Surrogate-model predictions

[ML-r2SCAN+rVV10] hexagonal La (0001) on top of Cr2O3 (0001) (remark: this method failed a lab check: work of separation): work of separation = 3.06 J m⁻²